Predictions of a model fitted to DFT:

[ML-r²SCAN] Mn2ZrSe4 in P4_122: CBM effective mass = 0.5 m_e
[ML-r²SCAN] Sc4Mn2Cr3Ru3(012) surface in P1: surface formation energy = 2.0 J/m²
[ML-DD-RSH-CAM] ordered Ba0.8Ca0.2Se in R-3m, Se antisite on the Ba site (remark: further charges may be stable): (0/-) acceptor level above the valence band = 2.0 eV
[ML-r²SCAN+U] InCo3SiP3S16 in Cmcm: CBM effective mass = 7 m_e
[ML-r²SCAN+rVV10 with HSE06 band edges] R-3c AlF3(10-14) on C2/c SnNb2O6(001): VBM of the film relative to the substrate = -4.8 eV
[ML-r²SCAN+rVV10] P24H28Co2 in Pm: estimated band gap E_g = 0.7 eV
[ML-HSE06 with spin–orbit coupling] Si1−xGex (x = 0.3125)–ZnS0.25Se0.625Te0.125 heterointerface on Si0.75Ge0.25(001) (remark: this method failed a lab check): CBM of the second layer relative to the first layer = 0.2 eV
[ML-r²SCAN+rVV10] InGaSiGe2Te(010) surface in Pmma: E_vac − E_F = 4.3 eV
[ML-r²SCAN+rVV10] glassy (MgO)0.555(Al2O3)0.219(SiO2)0.155(Y2O3)0.071 (remark: a learned potential made the glass): mass density = 3.3 g/cm^3
[ML-r²SCAN+rVV10] glassy La31As16Sb27Se26 (at.%) (remark: a learned potential made the glass): modulus of elasticity = 42 GPa
[ML-r²SCAN+rVV10 with HSE06 band edges] YTa5O14 in Pmmn, F substitutional on O, growth conditions most conducive to defect formation (remark: further charges may be stable): formation energy ΔE_f with the Fermi level at the center of the bandgap = -1.4 eV
[an ML model of the study of adsorption in HSE06 (starting from r²SCAN's structures)] Ta4W2ReB2(131) surface in Cmmm: adsorption energy E_ads of Cl at the HSE06 level = -2.5 eV
[ML-r²SCAN] Ni3Ca4 in R-3m: estimated band gap E_g = 0.0 eV
[ML-r²SCAN] strontium orthoborate(100) surface in Pnnm: VBM depth below vacuum = 5.0 eV
[ML-r²SCAN+rVV10 with HSE06 band edges] α-Pt2Si(100) on top of tetragonal AgAlS2(101) (remark: this method failed a lab check): Schottky barrier Φ_n = 1.7 eV
[ML-r²SCAN+rVV10] amorphous Zn96Hf4 oxide (remark: a learned potential made the glass): mass density = 5.8 g/cm^3
[ML-r²SCAN+rVV10] amorphous Si75La25 oxynitride with 31% N (remark: a learned potential made the glass): ΔE_form = -2.6 eV atom⁻¹
[ML-r²SCAN] NbVRh in Imma: estimated band gap E_g = 0.0 eV
[ML-r²SCAN+rVV10] GaGeSe3 in bilayer form (remark: this method failed a lab check): separation work = 0.26 J/m²
[ML-r²SCAN+U] Sr12CaCd2Cu9O36 in P3m1: bulk modulus B_0 = 115 GPa
[ML-r²SCAN] Sr6Cu3IrO7 in Cmmm: heat of formation = -2.1 eV atom⁻¹
[ML-r²SCAN] film of C49-TiSi2 on InAs(110): interfacial energy = 0.9 J/m²
[ML-r²SCAN+rVV10] α-Th(111)/mullite-type Bi2Al4O9(100) interface (remark: this method failed a lab check): interface separation energy = 3.3 J/m²
[ML-r²SCAN] La2PdAgGe2 in P-6m2: heat of formation = -0.9 eV atom⁻¹